ML-r2SCAN+rVV10 predicts that glassy Zr-Si-Bi-Al-O-N (cation ratio Zr:Si:Bi:Al = 36:34:19:11, N/(N+O) = 0.34) (remark: a learned potential made the glass) has an E of 115 GPa.
ML-r2SCAN with hybrid band edges gives the a-Sc0.8Mg0.2O1.4/1L-WSe2 interface (remark: a learned potential made the glass; this method failed a lab check) an electron injection barrier of 2.27 eV.
ML-r2SCAN+D3 predicts that amorphous Te37Ga14S49 (remark: a learned potential made the glass) has a predicted electronic gap not counting tail states of 1.09 eV.
ML-r²SCAN gives the (112) surface plane of ZrCo2Al5 (#139) a surface energy σ of 1.97 J m-2.
ML-r²SCAN predicts that KSr3Ti2Bi3O12 (P-1) has a total (electronic + ionic) dielectric constant of 22.6.
ML-r²SCAN gives Ag2TaSbO6 (C2/m) a r2SCAN high-frequency relative permittivity of 5.02.
ML-r²SCAN predicts that YSc4NiGe4 (#156) has a predicted energy gap of 0.00 eV.
ML-r²SCAN predicts that ZnAl4P4Se (#160) has an ion-clamped dielectric constant of 7.25.
ML-r²SCAN gives paired Co-on-Y and Y-on-Co antisites in YCo2Al3 (#191) (charge: 0) an E_f (close antisite pair) of 3.47 eV.
ML-HSE predicts that Ni3Al6Hf2O16 (#1) has a predicted energy gap of 4.84 eV.
an ML model of a dielectric-dependent hybrid with spin–orbit coupling predicts that the SrHf0.5Ti0.5O3/AgNb0.75Sb0.25O3 interface (substrate: Ba0.5Ca0.5HfO3(001)) (remark: this method failed a lab check) has a valence band offset E_v(SrHf0.5Ti0.5O3) − E_v(AgNb0.75Sb0.25O3) of -0.65 eV.
ML-r2SCAN+rVV10 gives Mg2SiO4(100)/LiMnF3(111) (Pm-3m) (remark: this method failed a lab check) a separation work of 1.41 J m-2.
ML-r²SCAN gives B as a dilute alloying solute in La (#194) a heat of solution with respect to the pure elemental solute of 0.49 eV.
ML-r2SCAN+rVV10 gives glassy ZnSnWInOx (Zn:Sn:W:In = 62:22:8:8) (remark: a learned potential made the glass) an E of 100 GPa.
ML-r²SCAN gives AuTc in contact with a-ZrO2, with 4.5 O/nm² at the interface (remark: a learned potential made the glass; this method failed a lab check) a gate electrode EWF of 5.11 eV.
ML-r2SCAN+rVV10 gives Na4RhTeBr12 (#123) a predicted energy gap of 0.00 eV.